Estimates for ideal, clean interfaces

| formula | theory | remark | work of separation [J/m²] |
|---|---|---|---|
| Ag2F(01-11) on CuCl(110) | ML-estimated r²SCAN+rVV10 | this method failed a lab check: work of separation | 0.66 |
| NbTe4(111) on Ti2AlC(0001) | ML-estimated r²SCAN+rVV10 | - | 3.07 |